ML estimates for possibly hypothetical materials.

## BL CaBr₂
ML-r2SCAN+rVV10 results
remark: this method failed a lab check
work of separation: 0.173 J m⁻²

## amorphous SiO₂/HfO₂ with a mixed-oxide dipole layer (50% B, 50% Eu)
ML-r2SCAN results
remark: a learned potential made the glass; this method failed a lab check; the HfO2 is largely crystalline
Vt shift: -0.340 V

## GaTa3N6 in P1
ML-r2SCAN results
electronic dielectric constant: 9.7

## Y₀.₅La₀.₅ScO₃/SrSnO₃ heterojunction grown on PrScO₃(001)
an ML model of a dielectric-dependent hybrid+SOC results
remark: this method failed a lab check
conduction band discontinuity ΔEc (positive if higher in SrSnO₃): -2.61 eV

## ordered Zr₀.₅Ti₀.₅Sb₀.₅P₀.₅ in P3̄m1, no. 164
ML-r2SCAN results
electron-phonon resistivity at 300 K: 34.2 uOhm cm

## Sr₂CoMnO₆ in I4/mmm, no. 139, Co–Mn antisite pair, charge: 0
ML-r2SCAN+U results
energy cost of swapping two nearby atoms: 0.30 eV

## Y₃Ga₄V₄ in Immm, no. 71, (121) slab
an ML model of the study of adsorption in HSE06 (starting from r2SCAN+rVV10's structures) results
HSE06 adsorption energy of CO: -2.35 eV

## NaCaMgBSi₄O₁₂ in C2, no. 5
ML-r2SCAN+U results
formation energy from the elements: -3.05 eV/atom

## PdGa5 on Si(110), with segregated Sn
ML-r2SCAN results
areal energy density of the interface: 0.60 J m⁻²

## Sr₃SeS₂ in Immm, no. 71, S_Se
ML-r2SCAN with HSE06 band edges results
remark: further charges may be stable
(1+/0) charge transition level above the VBM: 0.01 eV

## HfHg3Ge2SeF12 in Cc
ML-DD-r2SCANH results
estimated electronic band gap: 3.99 eV

## a-Te-As-S-Al (20 at.% As, 14 at.% S and 12 at.% Al, balance Te)
ML-r2SCAN+rVV10 results
remark: a learned potential made the glass
mass per unit volume: 4.89 g/cm^3

## MgSe/AlSb heterojunction grown on InAs(110)
ML-HSE06+SOC results
remark: this method failed a lab check
conduction band discontinuity ΔEc (positive if higher in AlSb): 0.40 eV

## Ta3Bi2 in P-3m1, (01-17) surface
ML-r2SCAN results
work function Φ: 4.17 eV

## Ga₀.₆₈₇₅In₀.₃₁₂₅As/Ge heterojunction grown on GaAs(001)
ML-HSE06+SOC results
remark: this method failed a lab check
valence band discontinuity ΔEv (positive if higher in In₀.₃₁₂₅Ga₀.₆₈₇₅As): -0.41 eV

## LiInMo₃O₈ in P3m1, no. 156, Hᵢ
ML-r2SCAN with HSE06 band edges results
remark: further charges may be stable
(0/1-) charge transition level above the VBM: 2.39 eV

## C₇H₆BNO₂ in P2₁/c, no. 14
ML-evGW0 results
estimated electronic band gap: 5.38 eV

## ZnGaAl₂HfN₅ in P2₁, no. 4, (101) slab
ML-r2SCAN results
IP: 5.26 eV

## ThH2Se in P42/mmc
ML-r2SCAN results
formation energy from the elements: -1.17 eV/atom

## amorphous Si88Ti12 oxynitride with 19% N
ML-r2SCAN results
remark: a learned potential made the glass
estimated band gap including tail states: 2.25 eV

## InAlN2 in Pna21, interstitial Cu
an ML model of the study of a defect (r2SCAN, against HSE06's band edges) results
remark: further charges may be stable
defect formation energy at mid-gap under the most favorable growth conditions: 2.93 eV

## monolayer PdSe2 on As(01-12)
ML-r2SCAN+rVV10 results
unrelaxed separation energy per unit area: 0.35 J m⁻²

## CsK₂Lu(PO₄)₂ in P3̄m1, no. 164, (112̄1) slab, from the bulk band edges
ML-r2SCAN results
IP: 5.77 eV

## GaMgCuAu in F-43m
ML-r2SCAN results
electron-phonon resistivity at 300 K: 9.1 uOhm cm